Estimates for ideal, clean interfaces

With estimated r2SCAN+rVV10, we obtain for the Pm-3n Mo3Ge(100)/P4/mmm TiAl(001) interface a separation work of 4.61 J/m^2.
With estimated r2SCAN+rVV10, we obtain for the P-6m2 WC(10-11)/Cmcm NaAlF4(010) interface (remark: this method failed a lab check: work of separation) a separation work of 0.52 J/m^2.
Calculations on Pm-3m ScPt3(111) on P213 PtAl(100) with estimated r2SCAN+rVV10 yield a separation work of 3.44 J/m^2.
With estimated r2SCAN+rVV10, we obtain for Ru(0001) on TiN(001) (rock salt structure) (remark: this method has passed no lab check, and failed one on pairs that react) an ideal work of separation (W_sep) of 2.77 J/m^2.
Calculations on Cmcm TiSi2(021) on P63/mmc CaIn2P2(10-10) with estimated r2SCAN+rVV10 (remark: this method failed a lab check: work of separation) yield a separation work of 1.02 J/m^2.
Calculations on the P4_2/mnm NiF2(100)/Immm Na2PtO2(010) interface with estimated r2SCAN+rVV10 yield a separation work of 1.11 J/m^2.
Calculations on the I4/mcm Pt3Ge(101)/Fm-3m Cu(111) interface with estimated r2SCAN+rVV10 yield a separation work of 3.2 J/m^2.
With estimated r2SCAN+rVV10, we obtain for the Pm-3m HfIr3(100)/Pa-3 MgSe2(100) interface (remark: this method failed a lab check: work of separation) a separation work of 2.91 J/m^2.
With estimated r2SCAN+rVV10, we obtain for the I-42d CuBSe2(110)/F-43m AlSb(110) interface a separation work of 0.44 J/m^2.
Calculations on Hf(0001) in contact with wolframite-structured MgWO4(010) with estimated r2SCAN+rVV10 (remark: this method failed a lab check: a work of adhesion's change between two substrates) yield an ideal work of separation (W_sep) of 2.32 J/m^2.
With estimated r2SCAN+rVV10, we obtain for the P6_3/mmc Ti(10-11)/P6_3/mcm Ti5Si3(10-10) interface a separation work of 4.16 J/m^2.
With estimated r2SCAN+rVV10, we obtain for the P4/mmm Sr2Nb5O9(001)/Fm-3m CaS(100) interface (remark: this method failed a lab check: work of separation) a separation work of 1.62 J/m^2.